Estimates for ideal, clean interfaces

At the ML-predicted r²SCAN+rVV10 level, rhombohedral CuGaO$_{2}$(01$\bar{1}$2)/monoclinic BaBiO$_{3}$(010) shows a work of separation of 1.13 J/m². At the ML-predicted r²SCAN+rVV10 level, cubic ZrIr$_{3}$(110)/Cu3Au-type HfIr$_{3}$(111) shows a work of separation of 4.96 J/m².